crystalline Ir3Cu on amorphous Al2O3 with 2 O/nm² between them by ML-r2SCAN (remark: a learned potential made the glass) -> W_sep (unrelaxed) 1.39 J m⁻²
Re₃Fe in contact with amorphous HfO₂ by ML-r2SCAN (remark: a learned potential made the glass) -> W_sep (unrelaxed) 2.75 J m⁻²
LuTc in contact with amorphous HfO₂ by ML-r2SCAN (remark: a learned potential made the glass) -> W_sep (unrelaxed) 3.64 J m⁻²
crystalline Nb₃Hf in contact with amorphous Al₂O₃, with 2 O/nm² at the interface by ML-r2SCAN (remark: a learned potential made the glass) -> W_sep (unrelaxed) 2.71 J m⁻²
Re₃Pd in contact with amorphous ZrO₂ by ML-r2SCAN (remark: a learned potential made the glass) -> W_sep (unrelaxed) 1.86 J m⁻²
largely disordered LuPt in contact with amorphous Al₂O₃ by ML-r2SCAN (remark: a learned potential made the glass) -> W_sep (unrelaxed) 3.54 J m⁻²
Ir3Au on amorphous HfSiO4 by ML-r2SCAN (remark: a learned potential made the glass) -> W_sep (unrelaxed) 0.53 J m⁻²
Ba₃Ag in contact with amorphous SiO₂ by ML-r2SCAN (remark: a learned potential made the glass) -> W_sep (unrelaxed) 2.73 J m⁻²